Approximate values from a learned model for known or invented materials:

ML-r2SCAN with HSE06 band edges run on Er2ZrS5 in Pnma, Li_i, Δμ at the growth limit of lowest defect ΔHf (remark: further charges may be stable) finished: formation energy ΔEf with the Fermi level at the center of the bandgap = 0.25 eV
ML-r2SCAN with HSE06 band edges run on hafnium molybdate in C2/c, In_Hf, Δμ at the growth limit of lowest defect ΔHf (remark: further charges may be stable) finished: formation energy ΔEf with the Fermi level at the center of the bandgap = 1.58 eV
ML-r2SCAN with HSE06 band edges run on BaB2Se4 in P21/c, interstitial Se, in the growth that favours it most (remark: further charges may be stable) finished: formation energy ΔEf with the Fermi level at the center of the bandgap = 1.05 eV
ML-r2SCAN with HSE06 band edges run on aluminum nitride in P63mc, N_Al, Δμ at the growth limit of lowest defect ΔHf (remark: further charges may be stable) finished: formation energy ΔEf with the Fermi level at the center of the bandgap = 8.49 eV
ML-r2SCAN with HSE06 band edges run on AgCuAl2S4 in I-42m, Cr_Al, Δμ at the growth limit of lowest defect ΔHf (remark: further charges may be stable) finished: formation energy ΔEf with the Fermi level at the center of the bandgap = 0.92 eV
ML-r2SCAN with HSE06 band edges run on SrY2Al2O7 in I4/mmm, Sb_O, Δμ at the growth limit of lowest defect ΔHf (remark: further charges may be stable) finished: formation energy ΔEf with the Fermi level at the center of the bandgap = 5.25 eV
ML-r2SCAN+rVV10 with HSE06 band edges run on Mg2Zr2Si3C2S6 in P63/mmc, Va_Mg, Δμ at the growth limit of lowest defect ΔHf (remark: further charges may be stable) finished: formation energy ΔEf with the Fermi level at the center of the bandgap = 1.52 eV
an ML model of the study of a defect (r2SCAN, against HSE06's band edges) run on yttrium tungstate in Pba2, As_O (remark: further charges may be stable) finished: defect formation energy for a midgap Fermi level, minimized over the allowed atomic chemical potentials = 3.24 eV
ML-r2SCAN+rVV10 with HSE06 band edges run on HgGa4As4Se in R3m, Li_Hg, Δμ at the growth limit of lowest defect ΔHf (remark: further charges may be stable) finished: formation energy ΔEf with the Fermi level at the center of the bandgap = 0.38 eV
ML-r2SCAN+rVV10 with HSE06 band edges run on RuAsS in P21, Ru vacancy, in the growth that favours it most (remark: further charges may be stable) finished: formation energy ΔEf with the Fermi level at the center of the bandgap = 2.63 eV
an ML model of the study of a defect (r2SCAN+rVV10, against HSE06's band edges, with one trapped carrier's self-interaction removed) run on Mg8AlGaTe4S7 in P-1, Va_Ga (remark: further charges may be stable) finished: defect formation energy for a midgap Fermi level, minimized over the allowed atomic chemical potentials = 2.37 eV
ML-r2SCAN with HSE06 band edges run on Sr4Hf3SnO12 in P-1, Pm on Sr's site, in the growth that favours it most (remark: further charges may be stable) finished: formation energy ΔEf with the Fermi level at the center of the bandgap = -0.17 eV
ML-r2SCAN+rVV10 with HSE06 band edges run on Sr3P4 in Fdd2, N_P, Δμ at the growth limit of lowest defect ΔHf (remark: further charges may be stable) finished: formation energy ΔEf with the Fermi level at the center of the bandgap = 1.71 eV
ML-r2SCAN+rVV10 with HSE06 band edges run on KTlZrTe3 in P21/m, In_K, Δμ at the growth limit of lowest defect ΔHf (remark: further charges may be stable) finished: formation energy ΔEf with the Fermi level at the center of the bandgap = 0.65 eV
ML-r2SCAN with HSE06 band edges run on Mg3ZnSi4As4P4 in P2/c, Va_As, Δμ at the growth limit of lowest defect ΔHf (remark: further charges may be stable) finished: formation energy ΔEf with the Fermi level at the center of the bandgap = 2.55 eV
ML-r2SCAN with HSE06 band edges run on Li2InO2F in Pmmn, Li vacancy, in the growth that favours it most (remark: further charges may be stable) finished: formation energy ΔEf with the Fermi level at the center of the bandgap = 0.82 eV